Estimates from a network trained on simulations for possibly hypothetical materials.

Formula  Functional  Remark  Work of separation [J/m²]
palladium(111)/gallium nitride (11−20)  ML-r2SCAN+rVV10  this method failed a lab check  2.25